Estimated by a model fitted to DFT

Q: What does ML-r2SCAN+rVV10 give for F-43m CdSe(100) on F-43m ZnTe(100)?
A: The work of separation is 1.4 J/m².